Approximate values: calculated results with some random noise added.

For Cd substituting for Al or Ga at the AlAs/GaAs(001) interface (at a coverage of 1.56 × 10¹⁴ atoms cm⁻²), the segregation energy from bulk AlAs expected from approximate HSE06 is about -0.09 eV.
In this work, the segregation energy from bulk GaN for Cd substituting for Ga or In at the In0.25Ga0.75N/GaN(0001) interface (at a coverage of 2.85 × 10¹⁴ atoms cm⁻²) (remark: a nearly equal site gives another shift) at the approximate r2SCAN level is -0.23 eV.
Evaluating the E_seg (from bulk Ge) for Cl in an interfacial interstitial site of the Si0.5Ge0.5/Ge(001) heterostructure (at a coverage of 1.55 × 10¹⁴ atoms cm⁻²) (remark: the alloy is an ordered stand-in) with approximate r2SCAN gives -0.11 eV.
Based on approximate r2SCAN, the segregation energy from bulk GaN for antimony substituted for nitrogen at the interface of Al0.25Ga0.75N grown on GaN(0001) (at a coverage of 0.71 × 10¹⁴ atoms cm⁻²) is estimated at 0.01 eV.
Approximate r2SCAN | Mg substituting for Al or Ga at the Al0.25Ga0.75As/GaAs(001) interface (at a coverage of 1.56 × 10¹⁴ atoms cm⁻²) | segregation energy from bulk Al0.25Ga0.75As | 0.0 eV
Checked the approximate HSE06 segregation energy from bulk Si0.5Ge0.5 for S in place of Ge or Si at the interface of Si0.5Ge0.5 on Ge(001) (1.55×10¹⁴ per cm²) (remark: the alloy is an ordered stand-in) and got about 0.0 eV.
The segregation energy from bulk Al0.5Ga0.5As that approximate r2SCAN assigns to Fe in place of Al or Ga at the interface of Al0.5Ga0.5As on GaAs(001) (1.56×10¹⁴ per cm²) is about 0.02 eV.
With approximate r2SCAN, the E_seg (from bulk Si) for substitutional Al on Ge or Si sites at the Si0.5Ge0.5/Si(111) interface (at a coverage of 1.95 × 10¹⁴ atoms cm⁻²) (remark: the alloy is an ordered stand-in) is about -0.28 eV.
Note that the approximate HSE06 segregation energy from bulk In0.5Al0.5As for F as an interstitial at the interface of In0.5Al0.5As on In0.5Ga0.5As(001) (1.44×10¹⁴ per cm²) is -0.07 eV.
Based on approximate r2SCAN, the segregation energy from bulk GaN for bismuth substituted for nitrogen at the interface of In0.25Ga0.75N grown on GaN(0001) (at a coverage of 0.95 × 10¹⁴ atoms cm⁻²) is estimated at -1.03 eV.
According to approximate r2SCAN, the E_seg (from bulk Si) for the F interstitial at the interface between Ge and the Si(111) substrate (at a coverage of 1.95 × 10¹⁴ atoms cm⁻²) (remark: another sort of site lies lower) equals about 0.01 eV.
For Br as an interstitial at the interface of Si0.5Ge0.5 on Si(111) (1.95×10¹⁴ per cm²) (remark: another sort of site lies lower; the alloy is an ordered stand-in), the approximate r2SCAN E_seg (from bulk Si) is about -0.35 eV.
The value we adopt for the approximate r2SCAN segregation energy from bulk InP of Mn substituting for Al or In at the In0.5Al0.5As/InP(001) interface (at a coverage of 1.43 × 10¹⁴ atoms cm⁻²) is -0.04 eV.
For the segregation energy from bulk In0.5Al0.5As of phosphorus substituted for arsenic at the interface of In0.5Al0.5As grown on In0.5Ga0.5As(001) (at a coverage of 0.72 × 10¹⁴ atoms cm⁻²), approximate r2SCAN yields -0.1 eV.
The segregation energy from bulk GaAs obtained with approximate r2SCAN for interstitial F at the Al0.25Ga0.75As/GaAs(001) interface (at a coverage of 1.56 × 10¹⁴ atoms cm⁻²) is about -0.5 eV.
Result for C in place of Ge or Si at the interface of Si0.5Ge0.5 on Ge(001) (1.55×10¹⁴ per cm²) (remark: the alloy is an ordered stand-in), approximate r2SCAN level, E_seg (from bulk Ge): about -0.21 eV.
